Task: estimate the ML-r2SCAN meta-GGA result for GaP(11-20) (space group R-3).
Answer: valence band maximum below the vacuum level 5.5 eV

Task: estimate the ML-HSE06+SOC result for the junction between GaP₀.₆₂₅As₀.₃₇₅ and AlSb₀.₈₁₂₅As₀.₁₈₇₅, strained to InP (001) (remark: this method failed a lab check).
Answer: VBM of the first layer relative to the second layer -0.2 eV

Task: estimate the ML model of the study of adsorption in HSE06 (starting from r2SCAN+rVV10's structures) result for CaY₂HfSe₆(40-3) (space group C2/m).
Answer: CO adsorption energy (HSE06) -0.6 eV

Task: estimate the ML-r2SCAN+rVV10 result for a Mo(110)/tugarinovite-type WO₂(100) stack (remark: this method failed a lab check).
Answer: work of interfacial separation per unit area 2.8 J m⁻²

Q: What does ML-r2SCAN meta-GGA give for MgZrTi₃C₂N₃(001) (space group C2/m)?
A: The surface energy σ is 1.8 J m⁻².

Task: estimate the ML-r2SCAN+rVV10 result for bilayer Nb2PdTe6 (remark: this method failed a lab check).
Answer: separation work 0.36 J m⁻²

Q: What does ML-r2SCAN meta-GGA give for NaPt₄Ag₇(100) (space group P-1)?
A: The surface energy σ is 1.1 J m⁻².

Task: estimate the ML-r2SCAN meta-GGA result for Tb₂Co₂Al(011) (space group Immm).
Answer: E_vac − EF 3.1 eV

Task: estimate the ML-r2SCAN meta-GGA result for Y₂CaO₄ (space group I4₁/amd) (T = 300 K).
Answer: lattice contribution to thermal conductivity in the isotopically pure limit 11 W/mK

Q: What does ML-r2SCAN+rVV10 give for Ge₇CS₁₆(010) (space group Pmm2) (from the bulk band edges)?
A: The valence band maximum below the vacuum level is 6.4 eV.

Task: estimate the ML-r2SCAN+U and HSE06 result for CuNi(SO₄)₂ (space group P2₁/c).
Answer: static dielectric constant ε0 7

Q: What does ML-r2SCAN+rVV10 give for Ba3CuZn3 (space group Imm2)?
A: The estimated band gap is 0.0 eV.

Task: estimate the ML-r2SCAN with HSE06 band edges result for a Hᵢ center in Ba(BrO₃)₂ (space group Fdd2) (at the defect's most favorable μ limit) (remark: further charges may be stable).
Answer: E_form (EF at midgap) 1.2 eV

Task: estimate the ML-r2SCAN+rVV10 result for one sulfur and one tellurium atom with their lattice sites swapped in NaLiGe₂TeS₄ (space group C2/c) (charge: 0).
Answer: formation energy of a close antisite pair 0.0 eV

Task: estimate the ML model of the study of a defect (r2SCAN, against HSE06's band edges) result for interstitial Tl in AcInO3 (space group P63cm) (remark: further charges may be stable).
Answer: formation energy of the defect with the Fermi level at mid-gap, under growth conditions that favour it 1.8 eV

Task: estimate the ML-r2SCAN+rVV10 with HSE06 band edges result for RuAl(110) on CeO2(111) (fluorite structure).
Answer: Schottky barrier to the conduction band 0.8 eV